Estimated by a model fitted to DFT

At the ML-r2SCAN+rVV10 level, Mg (0001) [P63/mmc]/Ta2B (101) [I4/mcm] shows a W_sep of 2.49 J m-2.
According to ML-r2SCAN+rVV10, P21/c Co2Al9(001) on P-6m2 WC(10-10) has a W_sep of 4.02 J m-2.